# A fitted model's guesses

We ran ML-HSE06+SOC on the Si<sub>1−x</sub>Ge<sub>x</sub> (x = 0.03125)/Hg<sub>0.5</sub>Zn<sub>0.5</sub>S<sub>0.75</sub>Se<sub>0.25</sub> heterojunction, pseudomorphic on Si<sub>0.75</sub>Ge<sub>0.25</sub>(001) (remark: this method failed a lab check) and found that its valence band offset ΔE<sub>v</sub> (positive if lower in Hg<sub>0.5</sub>Zn<sub>0.5</sub>S<sub>0.75</sub>Se<sub>0.25</sub>) is 0.44 eV.
When the AlAs/In<sub>0.25</sub>Al<sub>0.75</sub>As<sub>0.75</sub>Sb<sub>0.25</sub> heterojunction, pseudomorphic on GaAs(001) is calculated with ML-HSE06+SOC (remark: this method failed a lab check), the valence band offset ΔE<sub>v</sub> (positive if lower in In<sub>0.25</sub>Al<sub>0.75</sub>As<sub>0.75</sub>Sb<sub>0.25</sub>) is -0.73 eV.